# Output of a DFT surrogate for real and hypothetical materials (not simulated directly)

Within ML-r2SCAN meta-GGA, Sc20Cu3Ni8B in I4/mcm is found to have an RMS Fermi velocity of 1.41 ×10⁵ m/s.
Within ML-r2SCAN meta-GGA, La3PSe2 in P-3m1 is found to have an RMS Fermi velocity of 6.81 ×10⁵ m/s.
Within ML-r2SCAN meta-GGA, Ti3PdPt2Sn3 in No. 189 is found to have an RMS Fermi velocity of 2.15 ×10⁵ m/s.
Ba4Ga2CoGe5 in No. 139 was studied in ML-r2SCAN meta-GGA, where its RMS Fermi velocity equals 3.49 ×10⁵ m/s.
Within ML-r2SCAN meta-GGA, La2Fe4SnGa3 in No. 115 is found to have an RMS Fermi velocity of 2.45 ×10⁵ m/s.
Within ML-r2SCAN meta-GGA, Ag4In2Zn5 in No. 71 is found to have an RMS Fermi velocity of 10.7 ×10⁵ m/s.
Ca2MgGaN in P4/mmm was studied in ML-r2SCAN meta-GGA, where its RMS Fermi velocity equals 4.64 ×10⁵ m/s.
Within ML-r2SCAN meta-GGA, ZrPdGe in No. 62 is found to have an RMS Fermi velocity of 2.80 ×10⁵ m/s.